CoSb$_8$Tl$_7$ (F$\bar{4}$3m, No. 216) / ML-r2SCAN+rVV10 / shear modulus μ 13.4 GPa